Task: estimate the ML-r2SCAN result for LaV8 [I4/mmm].
Answer: 33 component of the elastic stiffness tensor in Voigt notation 158 GPa

Task: estimate the ML-r2SCAN result for ScHgCu3Se4 [P-43m].
Answer: maximum thickness-mode electromechanical coupling coefficient k_t² 0.36 %

Q: What does ML-r2SCAN give for NiRh5Zn6 [Immm]?
A: The 633 nm reflectance is 52.2 %.

Task: estimate the ML-r2SCAN result for HfCaSi2O7 [C2] (at a temperature of 300 K).
Answer: κ_lat 3.30 W/m·K

Task: estimate the ML-r2SCAN result for Al3Ga2Sr3 [Cmcm].
Answer: lightness (L*) 78.1

Q: What does ML-r2SCAN give for Ca3P3N7 [P2/c]?
A: The mean LO phonon frequency ω_LO is 56.0 meV.

Task: estimate the ML-r2SCAN result for Cu4ZnSi2 [P42/mnm].
Answer: minimum unscreened plasma energy over polarizations 4.82 eV

Task: estimate the ML-r2SCAN result for GaPd2RhBa [P4/mmm].
Answer: bulk modulus (K) 96 GPa